ML-HSE06 gives KCs$_{2}$AsO$_{4}$ [P2$_{1}$/m] an electronic permittivity of 2.61.

ML-r2SCAN+rVV10 with HSE06 band edges gives the LiGaO$_{2}$(100)–Cd(0001) interface an electron barrier of 1.74 eV.

ML-r2SCAN+rVV10 predicts that melt-quenched amorphous Te-Ge-Si (19 at.% Ge and 9 at.% Si, balance Te) (remark: a learned potential made the glass) has a formation energy of 0.05 eV/atom.

ML-r2SCAN gives the Os$_{3}$Hf/a-Al$_{2}$O$_{3}$ interface, with 4.5 interfacial O atoms per nm² (remark: a learned potential made the glass) a unrelaxed work of separation of 2.77 J/m².